Surrogate-model predictions

formula  functional  remark  work of separation [J/m²]
Cmcm CrB(111) on P6222 NbGe2(10-10)  surrogate r²SCAN+rVV10  -  3.5
FeGa3(101)/Bi2Se3(0001) interface  surrogate r²SCAN+rVV10  -  0.9
Fm-3m Rh2P(110) on P-3m1 SiTe2(0001)  surrogate r²SCAN+rVV10  -  1.5
VRh3(110)/GaSb(110) interface  surrogate r²SCAN+rVV10  this method failed a lab check: work of separation  2.9
Y5Ge3(0001)/Ta4AlC3(0001) interface  surrogate r²SCAN+rVV10  -  3.4
K(100)/CoPt(101) interface  surrogate r²SCAN+rVV10  -  1.5
Ta(110)/HfGe2(010) interface  surrogate r²SCAN+rVV10  -  4.5
Cs(110)/HfN(100) interface  surrogate r²SCAN+rVV10  -  0.4